Estimates for ideal, clean interfaces

## cubic La(110)/Cr(100) interface
estimated r²SCAN+rVV10 results
work of separation W_sep: 2.25 J/m2

## CoAsS(010)/LiH(100) interface
estimated r²SCAN+rVV10 results
work of separation W_sep: 0.5 J/m2

## Cmcm ZrGe2(021) on Fd-3m ZnAl2O4(110)
estimated r²SCAN+rVV10 results
remark: this method failed a lab check: work of separation
work of separation W_sep: 1.09 J/m2

## HfH2(101)/Ti2GaC(0001) interface
estimated r²SCAN+rVV10 results
work of separation W_sep: 3.38 J/m2

## Au(110)/CuS(0001) interface
estimated r²SCAN+rVV10 results
work of separation W_sep: 1.53 J/m2

## TiSi2(010) (Fddd)/FePt(101) interface
estimated r²SCAN+rVV10 results
work of separation W_sep: 3.42 J/m2

## CuAl2(110)/AuSn(10-11) interface
estimated r²SCAN+rVV10 results
work of separation W_sep: 1.85 J/m2

## body-centered cubic W(110)/Th(100) interface
estimated r²SCAN+rVV10 results
work of separation W_sep: 3.56 J/m2

## PbTi3O7(001)/cubic ZnS(111)A interface
estimated r²SCAN+rVV10 results
work of separation W_sep: 0.87 J/m2

## Ru(0001)/CaGe2O5(010) interface
estimated r²SCAN+rVV10 results
remark: this method failed a lab check: work of separation
work of separation W_sep: 1 J/m2

## LuIr2(100)/Nb3Si(100) interface
estimated r²SCAN+rVV10 results
work of separation W_sep: 5.04 J/m2

## NiAs(10-10)/CuBSe2(110) interface
estimated r²SCAN+rVV10 results
remark: this method failed a lab check: work of separation
work of separation W_sep: 0.99 J/m2

## Cr5B3(112)/CuAl2(101) interface
estimated r²SCAN+rVV10 results
work of separation W_sep: 3.9 J/m2

## Co2FeAl(100)/TiS2(0001) interface
estimated r²SCAN+rVV10 results
remark: this method failed a lab check: work of separation
work of separation W_sep: 2.31 J/m2

## cubic C(110)/B(11-20) interface
estimated r²SCAN+rVV10 results
work of separation W_sep: 3.9 J/m2

## AgMg(110) on WB(110) (α-MoB structure)
estimated r²SCAN+rVV10 results
remark: this method has passed no lab check, and failed one on pairs that react
work of separation W_sep: 2.45 J/m2

## P4/mbm V3B2(110) on P63mc CdSe(10-10)
estimated r²SCAN+rVV10 results
remark: this method failed a lab check: work of separation
work of separation W_sep: 2.45 J/m2

## CoAl(110)/Mo2N(001) interface
estimated r²SCAN+rVV10 results
work of separation W_sep: 3.38 J/m2

## Rh(001) on Al2SiO5(001) (andalusite structure)
estimated r²SCAN+rVV10 results
remark: this method failed a lab check: a work of adhesion's change between two substrates
work of separation W_sep: 1.21 J/m2

## P-3m1 SiTe2(10-10) on Cmcm MgTi2O5(001)
estimated r²SCAN+rVV10 results
remark: this method failed a lab check: work of separation
work of separation W_sep: 0.27 J/m2

## Co(0001)/YAlO3(100) interface
estimated r²SCAN+rVV10 results
remark: this method failed a lab check: a work of adhesion's change between two substrates
work of separation W_sep: 1.38 J/m2

## Pm-3m FeRh(110) on P63/mmc Ho(10-11)
estimated r²SCAN+rVV10 results
work of separation W_sep: 3.27 J/m2

## Ce(001)/Ti-ended Ti2SnC(0001) interface
estimated r²SCAN+rVV10 results
remark: this method has passed no lab check, and failed one on pairs that react
work of separation W_sep: 2.84 J/m2

## Bi2O3(010)/orthorhombic BiVO4(010) interface
estimated r²SCAN+rVV10 results
work of separation W_sep: 0.45 J/m2